Please note that all values here are machine-learned estimates of the indicated method's results, not actual calculations or measurements. Some random noise has been added.

[ML-predicted r2SCAN] The impurity-modified work of separation for an interface holding an amount of nitrogen equivalent to 0.80 ML between Au(001) and Fe2P-structured Pd<sub>2</sub>Si(11-21) (remark: not checked against measurements) is 0.0 J m-2.
The ML-predicted HSE06 value of the binding energy of the complex (neutral pair from neutral constituents, positive if bound) for a defect pair of a Ti interstitial defect and a vacant Zn site ($\mathrm{Ti_{i}}$–$\mathrm{Va_{Zn}}$) in IGZO (P2/m, No. 10, alloy with ordered site occupancy) is about 8.7 eV.
ML-predicted HSE06 association energy (positive if bound) for neutral defects for the F(i)–Te(P) complex in GaP: about 1.97 eV.
Next is a single scandium interstitial sitting between the V<sub>3</sub>B<sub>2</sub> film and the Si(111) surface (remark: an idealized interface), where ML-predicted r2SCAN puts the segregation energy at -2.53 eV.
Turning to a pair made of a substitutional Fe atom and a substitutional Cl atom in diamond cubic Si (Fd3̄m), the ML-predicted HSE06 E_b for neutral defects (energy cost of separating the pair) amounts to about 1.8 eV.
